Surrogate-model predictions

| compound | symmetry | system | theory | result |
|---|---|---|---|---|
| wurtzite BeO | - | one Sr atom in place of a host Be atom with Fe substituting for Be as its nearest neighbour | ML-estimated HSE06 | binding energy with pair and constituents neutral 0.28 eV |
| HfZrO4 | Pc | C in place of one O atom next to Lu replacing a Hf atom, an ordered alloy | ML-predicted HSE06 | binding energy in the neutral charge state 2.81 eV |